Crystal, Symmetry, Case, Theory, Remark, Result
Sm4Fe3Al5, Amm2, (001) surface, ML-r2SCAN meta-GGA, -, surface energy per unit area 1.3 J m-2
stack of two Nb₃ICl₇ monolayers, -, -, ML-r2SCAN+rVV10, this method failed a lab check, work of adhesion 0.23 J m-2
NiIn3O6, R-3, (0001) surface, ML-r2SCAN+U, -, VBM depth below vacuum 6.0 eV
zinc hexafluoroantimonate (ZnSb₂F₁₂), P-1, -, ML-r2SCAN+rVV10, -, CBM effective mass 0.7 m_0
LiGaUCl₆, P-31c, -, ML-r2SCAN+U, -, hole effective mass mp* 1.9 m_0
C₈H₂₄F₆N₂Tc, R-3, -, ML-r2SCAN+rVV10, -, CBM effective mass 43 m_0
rhodium metal (Rh), Fm-3m, dilute Sc dopant, ML-r2SCAN meta-GGA, -, ΔH_sol (elemental solute reference) -2.4 eV
CdZr on an a-HfO₂ substrate, -, -, ML-r2SCAN meta-GGA, a learned potential made the glass, rigid work of separation 1.8 J m-2